Machine-learning estimates for known or invented materials.

We ran ML-r²SCAN+rVV10 shifted to the HSE06 gap on Pb<sub>3</sub>SnTe<sub>4</sub> in #221 and found that its direct absorption onset at α = 1 μm⁻¹ is 0.52 eV.